A fitted model's guesses for possibly hypothetical materials (not first-principles results)

We ran ML-r2SCAN on Gd2Mo3O12 [Pba2] and found that its K_0 is 48.8 GPa.
We ran ML-r2SCAN+rVV10 on Li2La2S8·2H2O [P-1] and found that its K_0 is 28.6 GPa.